Surrogate-model predictions

When Y on Hf's site next to interstitial O in HfO2 (Pca21) is calculated with estimated HSE06 (remark: shallow levels aren't counted), the location of ε(-1/-3) above the valence band edge is 2.45 eV.
We ran ML-predicted HSE06 on a nearest-neighbor pair of a Cu_i interstitial and carbon at an oxygen site in alpha-Al2O3 (R-3c) (remark: shallow levels aren't counted) and found that its transition level above valence band (-1/-3) is 8.07 eV.
We ran ML-estimated HSE06 on a Ga_O substitution paired with an extra, interstitial Cu atom in α-quartz SiO2 (P3221) (remark: shallow levels aren't counted) and found that its 0/-2 level, VBM-referenced is 6.77 eV.
When a Cu_i interstitial paired with interstitial F in alpha-GaN is calculated with ML-estimated HSE06 (remark: shallow levels aren't counted), the ε(+2/+1) above the valence band maximum is 0.11 eV.